Estimates, from a fitted model

For each compound: ML-estimated E_g [eV]; ML-estimated bulk modulus [GPa]; ML-estimated melting point [K]; ML-estimated formation enthalpy [eV/atom]
Zn0.2Mg0.8P: 1.50 64 1374 -0.61
K₂NiS₀.₂Se₁.₈O₆: 3.90 43.2 1048 -1.48
Pb₀.₈₂Sr₀.₁₈S: 1.18 51 1332 -0.85
Ge₀.₆Sn₂.₄N₄: 1.84 190 1568 -0.05
Bi1 Cl1 Pb1 S2: 1.39 40.7 964 -0.66
Sr3Ga2Br2O5: 4.21 72 1533 -2.69
CsGe₀.₉Sn₀.₁Cl₃ (space group R3m): 3.16 14.2 598 -1.55
Zn0.94Pd0.06S: 2.79 72 1708 -0.99